Surrogate-model predictions

1. SrTiN₂(001) (P4/nmm)/SnO(001) (P4/nmm) interface: ML-predicted r2SCAN+rVV10 interfacial work of separation 0.5 J/m²